# Predictions of a model fitted to DFT for possibly hypothetical materials

Calculations on CaLaZnAl [F-43m] with ML-r²SCAN yield a v$_{l}$ of 4.51 km s⁻¹.
Calculations on monoclinic Pd$_{4}$Ag$_{4}$Zn$_{4}$Y [C2/m] with ML-r²SCAN yield a v$_{l}$ of 4.16 km s⁻¹.
Calculations on triclinic P$_{2}$Se$_{7}$ [P$\bar{1}$] with ML-r²SCAN yield a v$_{l}$ of 2.41 km s⁻¹.
Calculations on hexagonal Sn$_{3}$Mg$_{6}$Sr$_{2}$ [P$\bar{6}$2m] with ML-r²SCAN yield a v$_{l}$ of 4.45 km s⁻¹.
With ML-r²SCAN, we obtain for orthorhombic AlIr$_{3}$Ba$_{4}$ [Pmm2] a v$_{l}$ of 2.64 km s⁻¹.
With ML-r²SCAN, we obtain for trigonal InPt$_{6}$Ca$_{2}$ [P$\bar{3}$m1] a v$_{l}$ of 3.85 km s⁻¹.
With ML-r²SCAN, we obtain for tetragonal BiCeLa$_{3}$BrN$_{3}$ [P4/nmm] a v$_{l}$ of 3.85 km s⁻¹.
Calculations on Hf3ZrTa2Ga4Fe8 [R-3m] with ML-r²SCAN yield a v$_{l}$ of 4.97 km s⁻¹.
Calculations on tetragonal Zn$_{3}$AuY$_{4}$ [P4/mmm] with ML-r²SCAN yield a v$_{l}$ of 4.23 km s⁻¹.
Calculations on Ca6MnO8 [Fm-3m] with ML-r2SCAN+U yield a v$_{l}$ of 7.98 km s⁻¹.
With ML-r²SCAN, we obtain for La2Ir7 [R-3m] a v$_{l}$ of 4.27 km s⁻¹.
Calculations on LiGeTa2O6 [R3m] with ML-r²SCAN yield a v$_{l}$ of 4.96 km s⁻¹.
With ML-r2SCAN+U, we obtain for orthorhombic Ni$_{2}$Ba$_{2}$O$_{5}$ [Pbam] a v$_{l}$ of 5.22 km s⁻¹.
With ML-r2SCAN+rVV10, we obtain for monoclinic SnBaAg$_{2}$O$_{2}$Se$_{2}$ [C2] a v$_{l}$ of 3.34 km s⁻¹.
Calculations on CaBe3O4 [P-62c] with ML-r²SCAN yield a v$_{l}$ of 9.63 km s⁻¹.
Calculations on Ga5Pt4Si6 [Immm] with ML-r²SCAN yield a v$_{l}$ of 4.66 km s⁻¹.
Calculations on tetragonal Ru$_{12}$Ti$_{14}$TaCa$_{3}$N$_{2}$ [I4/m] with ML-r²SCAN yield a v$_{l}$ of 5.83 km s⁻¹.
With ML-r²SCAN, we obtain for tetragonal Ni$_{12}$Co$_{12}$GdCa$_{2}$ [P4/mmm] a v$_{l}$ of 5.22 km s⁻¹.
Calculations on trigonal InZn$_{3}$Sc$_{3}$O$_{9}$ [P3] with ML-r²SCAN yield a v$_{l}$ of 6.89 km s⁻¹.
Calculations on tetragonal SbRh$_{2}$Ga$_{2}$ [P4/mbm] with ML-r²SCAN yield a v$_{l}$ of 4.73 km s⁻¹.
Calculations on orthorhombic In$_{6}$ZrSc$_{5}$ [Immm] with ML-r²SCAN yield a v$_{l}$ of 4.70 km s⁻¹.
Calculations on orthorhombic Nb$_{4}$SrBa [C222$_{1}$] with ML-r²SCAN yield a v$_{l}$ of 3.32 km s⁻¹.
With ML-r2SCAN+rVV10, we obtain for monoclinic FeMgCuTe$_{3}$ [P2$_{1}$/m] a v$_{l}$ of 3.00 km s⁻¹.
With ML-r2SCAN+rVV10, we obtain for orthorhombic La$_{4}$SbP$_{2}$ [Cmcm] a v$_{l}$ of 4.24 km s⁻¹.